Output of a DFT surrogate for known or invented materials

MgCd3Sb2As6 [P1], (111) surface by ML-r²SCAN+rVV10 → surface energy per unit area 0.6 J/m^2
cubic gallium aluminum antimonide (GaAl3Sb4) [#215], Au_Al center, at the defect's most favorable μ limit by ML-r²SCAN+rVV10 with HSE06 band edges (remark: further charges may be stable) → defect formation energy E^f for a mid-gap Fermi level 1.6 eV
orthorhombic scandium zirconium carbide (ScZr2C3) [#17] by ML-DFT (r2SCAN) → estimated energy band gap 0.0 eV
BL AgPH2O2 by ML-r²SCAN+rVV10 (remark: this method failed a lab check) → energy per unit area required to separate the layers 0.23 J/m^2